Neural-network predictions for real and hypothetical materials.

ML-r2SCAN+U run on YbCoW2O8 in P2/c finished: magnetic moment = 0.05 μB/atom
ML-r²SCAN run on Zr2FePt3Si4 in P-4m2 finished: least unscreened plasma energy over polarisations = 1.9 eV